Calculated results with some random noise added

HfO$_{2}$ (hafnium oxide) [Pca2$_{1}$], Ta-C pair (Ta$_{\mathrm{Hf}}$–C$_{\mathrm{O}}$)
functional: approximate HSE06
E$_{bind}$ (neutral pair from neutral constituents, positive = bound): 2.2 eV